Estimates from a network trained on simulations for materials that may not exist:

With ML-r2SCAN meta-GGA, we obtain for amorphous hafnium oxide covered by Lu3W, with 4.5 interfacial O atoms per nm² (remark: a learned potential made the glass; this method failed a lab check) an effective work function of the metal on the dielectric of 3.34 eV.
With ML-r2SCAN meta-GGA, we obtain for amorphous zirconia covered by BeIn, with 2 interfacial O atoms per nm² (remark: a learned potential made the glass; this method failed a lab check) an effective work function of the metal on the dielectric of 3.71 eV.
Calculations on amorphous hafnium silicate covered by Cd3Mo with ML-r2SCAN meta-GGA (remark: a learned potential made the glass; this method failed a lab check) yield an effective work function of the metal on the dielectric of 4.02 eV.
With ML-r2SCAN meta-GGA, we obtain for amorphous zirconia covered by Ta3Al (remark: a learned potential made the glass; this method failed a lab check) an effective work function of the metal on the dielectric of 3.86 eV.
Calculations on HfTa on amorphous HfSiO4 with ML-r2SCAN meta-GGA (remark: a learned potential made the glass; this method failed a lab check) yield an effective work function of the metal on the dielectric of 3.97 eV.
With ML-r2SCAN meta-GGA, we obtain for amorphous hafnium oxide covered by BaBi, with 2 interfacial O atoms per nm² (remark: a learned potential made the glass; this method failed a lab check) an effective work function of the metal on the dielectric of 3.78 eV.
With ML-r2SCAN meta-GGA, we obtain for amorphous alumina covered by Lu3Ir (remark: a learned potential made the glass; this method failed a lab check) an effective work function of the metal on the dielectric of 3.38 eV.
With ML-r2SCAN meta-GGA, we obtain for Nb3Mo on amorphous SiO2 (remark: a learned potential made the glass; this method failed a lab check) an effective work function of the metal on the dielectric of 3.95 eV.